Estimates for ideal, clean interfaces

formula	method	remark	result
hexagonal MoP(10-10)/cubic SrS(100) interface	surrogate r2SCAN+rVV10	this method failed a lab check: work of separation	ideal work of separation (W_sep) 0.68 J m⁻²
hexagonal Ti₂InN(10-10)/hexagonal Re(0001) interface	surrogate r2SCAN+rVV10	-	ideal work of separation (W_sep) 2.42 J m⁻²
Fm-3m LaH2(110) on P42/mnm TaO2(100)	surrogate r2SCAN+rVV10	-	ideal work of separation (W_sep) 1.33 J m⁻²
cubic ScNi₂(111)/cubic ZnTe(111)B interface	surrogate r2SCAN+rVV10	this method failed a lab check: work of separation	ideal work of separation (W_sep) 2.04 J m⁻²
cubic Pd(111)/cubic ZrC(100) interface	surrogate r2SCAN+rVV10	-	ideal work of separation (W_sep) 3.22 J m⁻²
Pm-3m LaZn(100) on P4/mmm Sr2Nb5O9(001)	surrogate r2SCAN+rVV10	-	ideal work of separation (W_sep) 2.21 J m⁻²
P63/mmc Co(0001) on P-4m2 CdZnTe2(112) [zincblende (110)]	surrogate r2SCAN+rVV10	this method failed a lab check: work of separation	ideal work of separation (W_sep) 1.38 J m⁻²
Fm-3m LaS(100) on Pnma Co2Si(001)	surrogate r2SCAN+rVV10	-	ideal work of separation (W_sep) 2.33 J m⁻²
hexagonal MoN(10-10)/tetragonal BiOCl(001) interface	surrogate r2SCAN+rVV10	this method failed a lab check: work of separation	ideal work of separation (W_sep) 0.57 J m⁻²
La(111) on Si-ended Ti3SiC2(0001) (312 MAX structure)	surrogate r2SCAN+rVV10	this method has passed no lab check, and failed one on pairs that react	separation work 3.31 J m⁻²
tetragonal PdHg(110)/orthorhombic CrB(111) interface	surrogate r2SCAN+rVV10	-	ideal work of separation (W_sep) 2.32 J m⁻²
I4/mmm Pt2Si(101) on P42/mnm Ti2N(111)	surrogate r2SCAN+rVV10	-	ideal work of separation (W_sep) 3.77 J m⁻²
hexagonal Cr₂AlC(10-10)/TiO₂(110) [P4₂/mnm] interface	surrogate r2SCAN+rVV10	this method failed a lab check: work of separation	ideal work of separation (W_sep) 1.39 J m⁻²
Pbam Y4C5(010) on R-3m KSmS2(10-14)	surrogate r2SCAN+rVV10	this method failed a lab check: work of separation	ideal work of separation (W_sep) 1.03 J m⁻²
FeB-structured TiSi(110) covered by Pt(111)	surrogate r2SCAN+rVV10	this method has passed no lab check, and failed one on pairs that react	separation work 4.27 J m⁻²
W(110) [Im-3m]/cubic Ge(111) interface	surrogate r2SCAN+rVV10	this method failed a lab check: work of separation	ideal work of separation (W_sep) 3.13 J m⁻²
tetragonal NbTe₄(110)/cubic TaC(100) interface	surrogate r2SCAN+rVV10	-	ideal work of separation (W_sep) 0.79 J m⁻²
orthorhombic Fe₃C(110)/cubic NdPt₂(111) interface	surrogate r2SCAN+rVV10	-	ideal work of separation (W_sep) 3.47 J m⁻²
tetragonal Cu₂CdSnTe₄(001)/cubic AgCl(100) interface	surrogate r2SCAN+rVV10	-	ideal work of separation (W_sep) 0.46 J m⁻²
Fm-3m HfC(100) on P4/mmm FeNi(101)	surrogate r2SCAN+rVV10	-	ideal work of separation (W_sep) 3.05 J m⁻²
orthorhombic PtGe₂(110)/tetragonal Ni₃P(100) interface	surrogate r2SCAN+rVV10	-	ideal work of separation (W_sep) 2.64 J m⁻²
Y-terminated aluminium diboride-structured YB₂(11−21) covered by Pt(001)	surrogate r2SCAN+rVV10	this method has passed no lab check, and failed one on pairs that react	separation work 4.15 J m⁻²
cubic LiZnN(110)/rhombohedral Ga₂O₃(0001) interface	surrogate r2SCAN+rVV10	-	ideal work of separation (W_sep) 1.87 J m⁻²
tetragonal Pd₄S(001)/rhombohedral SnSb₂Te₄(0001) interface	surrogate r2SCAN+rVV10	this method failed a lab check: work of separation	ideal work of separation (W_sep) 1.87 J m⁻²